Estimates from a network trained on simulations for possibly hypothetical materials

Calculations on Bi2Te3(0001) on a ZrRu(110) substrate with ML-r2SCAN+rVV10 (remark: this method failed a lab check) yield a work of separation of 1.90 J/m².
Calculations on amorphous Sb16Ge8S58Se18 with ML-r2SCAN+rVV10 (remark: a learned potential made the glass) yield a Young's modulus of 15.4 GPa.
With ML-r2SCAN meta-GGA, we obtain for crystalline Zr3YC4 on amorphous Al2O3 with 4.5 O/nm² between them (remark: a learned potential made the glass) a unrelaxed work of separation of 2.66 J/m².
Calculations on a (110)-oriented MnBeTl2Se4 surface (space group I-42m, No. 121) with ML-r2SCAN meta-GGA yield an ionization energy of 4.77 eV.
With ML-r2SCAN meta-GGA, we obtain for a (110)-oriented Ga3Al2La4N9 surface (space group Pmn21, No. 31) a surface energy of 1.24 J/m2.
Calculations on Ga6V10C (space group P-31m, No. 162) with ML-r2SCAN meta-GGA yield a predicted band gap of 0.00 eV.
With ML-r2SCAN meta-GGA, we obtain for Ga5NiZr2 (space group P42/mnm, No. 136) a bulk modulus of 121 GPa.
Calculations on the Sn–Zn exchange defect in zinc tin diphosphide (ZnSnP2) (space group I-42d, No. 122) (charge: 0) with ML-r2SCAN meta-GGA yield an energy to exchange two nearby atoms of 0.90 eV.
Calculations on glassy Si0.53Sr0.29B0.18O0.827N0.529 with ML-r2SCAN with HSE06's shift (remark: a learned potential made the glass; this method failed a lab check) yield a predicted Tauc gap of 5.01 eV.
With ML-RPBE, we obtain for a (104)-oriented InSc surface (space group P4/mmm, No. 123) an adsorption energy of O by RPBE of -2.36 eV.
With ML-r2SCAN meta-GGA, we obtain for the (110) surface of SrPd4Bi (space group F-43m) a surface energy of 0.97 J/m2.
Calculations on ZnLu3Li4AsO10 (space group I-4m2, No. 119) with ML-r2SCAN meta-GGA (remark: without LO-TO splitting) yield a highest zone-center phonon frequency of 740 cm-1.